{"compound": "SiTa₃Te₆", "space_group": "Pnma", "system": "neutral Te vacancy defect (Vac_{Te}), in the tellurium-rich limit", "method": "ML-r²SCAN+rVV10", "defect formation energy [eV]": 2.6}
{"compound": "Cu₂SnTi", "space_group": "Fm-3m", "system": "neutral Cu vacancy defect (Vac_{Cu}), in the copper-rich limit", "method": "ML-r2SCAN", "defect formation energy [eV]": -0.2}
{"compound": "BaGa₂Se₆Sn", "space_group": "C2/c", "system": "neutral Se vacancy defect (Vac_{Se}), in the selenium-rich limit", "method": "ML-r²SCAN+rVV10", "defect formation energy [eV]": 1.1}
{"compound": "BiSmTe₃", "space_group": "P2₁/m", "system": "neutral Te vacancy defect (Vac_{Te}), in the tellurium-rich limit", "method": "ML-r²SCAN+rVV10", "defect formation energy [eV]": 1.9}
{"compound": "AsSc₅Se₄", "space_group": "Immm", "system": "neutral Sc vacancy defect (Vac_{Sc}), in the scandium-rich limit", "method": "ML-r2SCAN", "defect formation energy [eV]": 0.6}
{"compound": "Mg2H3F", "space_group": "Cmcm", "system": "neutral F vacancy, F-rich", "method": "ML-r2SCAN", "defect formation energy [eV]": 6.2}
{"compound": "Al₇BN₈", "space_group": "Cm", "system": "neutral Al vacancy defect (Vac_{Al}), in the aluminum-rich limit", "method": "ML-r2SCAN", "defect formation energy [eV]": 8.1}
{"compound": "Cu₂HfTe₄Zn", "space_group": "Cmm2", "system": "neutral Hf vacancy defect (Vac_{Hf}), in the hafnium-rich limit", "method": "ML-r2SCAN", "defect formation energy [eV]": 3.9}